A fitted model's guesses for known or invented materials:

Q: What does ML-r²SCAN give for the (001) surface of Pb [I41/amd]?
A: The vacuum work function is 3.80 eV.

Task: estimate the ML-r2SCAN+U result for Gd2TeO6 [I41/acd] (remark: without LO-TO splitting).
Answer: highest phonon wavenumber at q = 0 (without LO–TO splitting) 765 cm⁻¹

Task: estimate the ML-r2SCAN with HSE06 band edges result for a V_As center in As1 Ga1 Mg1 S1 [Cc] (under the most favorable growth conditions for the defect) (remark: further charges may be stable).
Answer: formation energy for EF in the middle of the band gap 2.66 eV

Task: estimate the ML-HSE06 + SOC result for the Al₀.₅In₀.₅P–Ga₀.₆₂₅In₀.₃₇₅As heterointerface, strained to AlAs₀.₇₅Sb₀.₂₅ (001) (remark: this method failed a lab check).
Answer: conduction band offset (In₀.₃₇₅Ga₀.₆₂₅As relative to In₀.₅Al₀.₅P) -0.55 eV